Machine-learning estimates (not calculations):

* a-Ni0.65Ti0.2N0.15: ML-r²SCAN (remark: a learned potential made the glass; the modulus is about 15% above a fully relaxed glass's) Young's modulus E 137 GPa
* V2ZrAgO8 [I-4m2]: ML-r²SCAN me* 4.1 mₑ
* (40-3) UPaLiO6 surface [C2/m], from the bulk band edges: ML-r²SCAN valence band maximum below the vacuum level 7.01 eV
* AlSbO4 [Cm], at 300 K: ML-r²SCAN kL (no isotope scattering) 29.9 W/(m K)